{"formula": "Ba5Li4La12Cd3Pb6", "sg": "C222", "xc": "ML-r2SCAN", "calculated density [g cm⁻³]": 6.41}
{"formula": "orthorhombic Na2AgCl2F2", "sg": "Cmce", "xc": "ML-r2SCAN", "calculated density [g cm⁻³]": 3.44}
{"formula": "trigonal KRb8Li3Cr4H24", "sg": "P-3m1", "xc": "ML-r2SCAN", "calculated density [g cm⁻³]": 2.67}
{"formula": "rhombohedral Ca2AgO2Br", "sg": "R-3m", "xc": "ML-r2SCAN+rVV10", "calculated density [g cm⁻³]": 4.33}
{"formula": "tetragonal Pm2Au", "sg": "I4/mmm", "xc": "ML-r2SCAN", "calculated density [g cm⁻³]": 9.5}
{"formula": "rhombohedral Co3Cd3Zn4", "sg": "R-3m", "xc": "ML-r2SCAN", "calculated density [g cm⁻³]": 8.49}
{"formula": "V2RuRh", "sg": "Amm2", "xc": "ML-r2SCAN", "calculated density [g cm⁻³]": 9.5}
{"formula": "monoclinic BiP5O10", "sg": "C2/m", "xc": "ML-r2SCAN+U", "calculated density [g cm⁻³]": 3.45}